Machine-learning estimates, not calculations

1. P63/mmc BN(0001) on I4/mcm AgAuF4(100): ML-r2SCAN+rVV10 work of separation 0.4 J/m²